Machine-learning estimates, not calculations

crystal  functional  remark  result
Ca(111) on N-ended Ti3AlN(111) (antiperovskite structure)  ML-predicted r2SCAN+rVV10  this method has passed no lab check, and failed one on pairs that react  work of interfacial separation per unit area 2.2 J m⁻²
I41/amd YSi2(001) on P4/nmm ZrS(001)  ML-predicted r2SCAN+rVV10  -  interface separation energy 0.72 J m⁻²
Sr(001) on CaO(001) (rock salt structure)  ML-predicted r2SCAN+rVV10  this method failed a lab check: a work of adhesion's change between two substrates  work of interfacial separation per unit area 0.35 J m⁻²
Fm-3m DyH2(111) on P4/mbm Ta3B2(110)  ML-predicted r2SCAN+rVV10  -  interface separation energy 2.9 J m⁻²
BaZnOS(010)/MgSiAs2(001)  ML-predicted r2SCAN+rVV10  -  interface separation energy 0.77 J m⁻²
Fm-3m YP(100) on Pnma ZrPtGe(101)  ML-predicted r2SCAN+rVV10  -  interface separation energy 1.74 J m⁻²
GaSb(100)/K2MgH4(001)  ML-predicted r2SCAN+rVV10  -  interface separation energy 0.33 J m⁻²
K2UO4(001)/MgSe(100)  ML-predicted r2SCAN+rVV10  -  interface separation energy 0.32 J m⁻²
I4/mmm La2O2Te(103) on Fm-3m MnSe(100)  ML-predicted r2SCAN+rVV10  -  interface separation energy 0.91 J m⁻²
Pt3Si(11-1)/SrHCl(001)  ML-predicted r2SCAN+rVV10  this method failed a lab check: work of separation  interface separation energy 0.55 J m⁻²
Al(001) on Ni2Si(210) (Co2Si structure)  ML-predicted r2SCAN+rVV10  this method has passed no lab check, and failed one on pairs that react  work of interfacial separation per unit area 3.18 J m⁻²
ZrSiS(001)/HoN(100)  ML-predicted r2SCAN+rVV10  this method failed a lab check: work of separation  interface separation energy 0.84 J m⁻²
PtTe2(0001)/Bi(0001)  ML-predicted r2SCAN+rVV10  -  interface separation energy 0.41 J m⁻²
Fm-3m YSb(100) on R-3m Y2C(0001)  ML-predicted r2SCAN+rVV10  -  interface separation energy 1.7 J m⁻²
hexagonal C(0001)/XeF3(10-1)  ML-predicted r2SCAN+rVV10  this method failed a lab check: work of separation  interface separation energy 0.19 J m⁻²
WP2(021)/Zr(10-10)  ML-predicted r2SCAN+rVV10  -  interface separation energy 4.96 J m⁻²
Pd3Te2(110)/Pt2B(0001)  ML-predicted r2SCAN+rVV10  -  interface separation energy 2.55 J m⁻²
Mo2B(001)/AlInN2(100) [wurtzite (11-20)]  ML-predicted r2SCAN+rVV10  this method failed a lab check: work of separation  interface separation energy 3.49 J m⁻²
SrBiO3(011)/Si(111)  ML-predicted r2SCAN+rVV10  -  interface separation energy 2.09 J m⁻²
Au(100)/TiPtSn(110)  ML-predicted r2SCAN+rVV10  this method failed a lab check: work of separation  interface separation energy 2.75 J m⁻²
Sc2C(0001)/SrNbO3(010)  ML-predicted r2SCAN+rVV10  -  interface separation energy 2.22 J m⁻²
ZnO(10-10)/BeF2(10-10)  ML-predicted r2SCAN+rVV10  -  interface separation energy 1.68 J m⁻²
P63/mcm Y5Ge3(0001) on P63/mmc CrSb(0001)  ML-predicted r2SCAN+rVV10  -  interface separation energy 2.5 J m⁻²
ThGe(100)/ScSe(100)  ML-predicted r2SCAN+rVV10  -  interface separation energy 0.93 J m⁻²